ML-r²SCAN with HSE06 band edges predicts that Mg$_{2}$La on ZnO(000-1) (remark: this method failed a lab check) has an electron barrier of -0.16 eV.